crystal, space group, functional, estimated band-gap energy [eV]
Cu8SiS6, Pmn21, ML-r2SCANh, 1.89